Surrogate-model predictions for real and hypothetical materials

ZnCu4Hf (P4/mmm); ML-DFT (r2SCAN); predicted band gap with spin-orbit coupling: 0.0 eV
RhPt2VNb15Mg (Cm); ML-DFT (r2SCAN); predicted band gap with spin-orbit coupling: 0.0 eV
UCu2Na2S4 (C2/m); ML-r2SCAN+rVV10; predicted band gap with spin-orbit coupling: 0.3 eV
RaCuInF7 (Amm2); ML-r2SCAN+U; predicted band gap with spin-orbit coupling: 2.8 eV
Ca3(BO3)2 (C2/m); ML-hybrid DFT (HSE06); predicted band gap with spin-orbit coupling: 5.9 eV
Bi7Ge4TaO21 (C2); ML-hybrid DFT (HSE06); predicted band gap with spin-orbit coupling: 4.0 eV
IBr3 (P-1); ML-r2SCAN+rVV10; predicted band gap with spin-orbit coupling: 1.6 eV
USr2Cs3S6 (C2/m); ML-r2SCAN+rVV10; predicted band gap with spin-orbit coupling: 1.3 eV
Cu3(AsO3)Cl3 (P-1); ML-hybrid DFT (HSE06); predicted band gap with spin-orbit coupling: 2.3 eV
ZnAuAg6 (Amm2); ML-DFT (r2SCAN); predicted band gap with spin-orbit coupling: 0.0 eV
MgCoSc (P6_3mc); ML-DFT (r2SCAN); predicted band gap with spin-orbit coupling: 0.0 eV
KRb3Ta4Tl8Se16 (Pmn21); ML-r2SCAN+rVV10; predicted band gap with spin-orbit coupling: 1.9 eV
Sn4GeS6 (Cc); ML-hybrid DFT (HSE06); predicted band gap with spin-orbit coupling: 1.7 eV
CsTlB2Cl8 (R-3); ML-hybrid DFT (HSE06); predicted band gap with spin-orbit coupling: 5.9 eV
Ca2Rh5Ir5 (Pmmm); ML-DFT (r2SCAN); predicted band gap with spin-orbit coupling: 0.0 eV
LaBi3O6 (R3m); ML-HSE06+D3; predicted band gap with spin-orbit coupling: 2.3 eV
Na2CaSr2Sn2 (R-3m); ML-hybrid DFT (HSE06); predicted band gap with spin-orbit coupling: 0.5 eV
PtSn16Al4Mg3 (Pm-3m); ML-DFT (r2SCAN); predicted band gap with spin-orbit coupling: 0.0 eV
La2LuSb2 (P4/mbm); ML-r2SCAN+rVV10; predicted band gap with spin-orbit coupling: 0.0 eV
CsGePS4 (Pnma); ML-hybrid DFT (HSE06); predicted band gap with spin-orbit coupling: 3.1 eV
CsAuTl (P21/c); ML-DFT (r2SCAN); predicted band gap with spin-orbit coupling: 0.1 eV
Bi2Ra3F (Cmcm); ML-r2SCAN+rVV10; predicted band gap with spin-orbit coupling: 0.0 eV
Pt2Ti (Cmcm); ML-DFT (r2SCAN); predicted band gap with spin-orbit coupling: 0.0 eV
Pb2Tl2MgSrCs2Cl12 (P2_1/c); ML-hybrid DFT (HSE06); predicted band gap with spin-orbit coupling: 3.6 eV